Estimated by a model fitted to DFT

* rhodium(111) on Hf5Ge3(0001): surrogate r²SCAN+rVV10 work of separation W_sep 4.5 J/m²
* NdCd(110) on cesium tellurium chloride (110): surrogate r²SCAN+rVV10 (remark: this method failed a lab check: work of separation) work of separation W_sep 1.5 J/m²